Crystal	Space group	System	Functional	Remark	Result
H in Cu at 500 K	-	-	ML-r²SCAN	-	free energy of solute segregation to grain boundaries -0.22 eV
amorphous Al52Si41Ca7 oxide	-	-	ML-r²SCAN with HSE06's shift	a learned potential made the glass; this method failed a lab check	estimated optical gap E_opt from Tauc extrapolation 6.27 eV
BaSr8CaSe10	P1	-	ML-r²SCAN+rVV10	-	average lattice thermal conductivity κ_L at room temperature without isotope scattering (Boltzmann transport equation, r2SCAN) 6.1 W m⁻¹ K⁻¹
SnSe monolayer/Co(0001) interface	-	-	ML-r²SCAN+rVV10	-	rigid work of separation 2.30 J/m2
RaPb(O2)2	P-1	(110) surface, from the bulk band edges	ML-HSE06	-	ionization potential 5.60 eV
Mg8Al8NiPd7	Pm	(10-1) surface	ML-r²SCAN	-	workfunction 3.91 eV
Cr(110) bonded to TaB(101)	-	-	ML-r²SCAN+rVV10	this method failed a lab check	interfacial cleavage energy 4.33 J/m2
Ba2HgTe2	P4/nmm	-	ML-r²SCAN+rVV10, without spin-orbit coupling, over all directions	-	average electron effective mass 0.36 m₀
NaHgBr3	Cmc21	-	ML-HSE06	-	estimated E_gap 2.94 eV
Al6GaCuNiAu3	R3m	-	ML-r²SCAN	-	shear elastic modulus 47.8 GPa
Nb3PtRu2	Cmmm	-	ML-r²SCAN	-	plasma frequency ω_p 5.12 eV
Mg3TaOP3	R3m	-	ML-r²SCAN	-	estimated E_gap 0.65 eV
TiRhPtCu(1 0 0) slab	F-43m	-	ML-RPBE	-	DFT (RPBE) adsorption energy for H* -0.43 eV
KAsO2F2(1 0 0) slab	Pbcm	-	ML-r²SCAN	-	ionization potential 6.84 eV
β-Al0.75In0.5Ga0.75O3/β-Al1.25In0.5Ga0.25O3 heterostructure, coherently strained to (010)-oriented β-AlIn0.25Ga0.75O3	-	-	an ML model of a dielectric-dependent hybrid + spin-orbit coupling	this method failed a lab check	valence band offset (β-Al0.75In0.5Ga0.75O3 relative to β-Al1.25In0.5Ga0.25O3) 0.19 eV
non-crystalline 93HfO2-7MgO (mol%)	-	-	ML-r²SCAN+rVV10	a learned potential made the glass	elastic modulus 151 GPa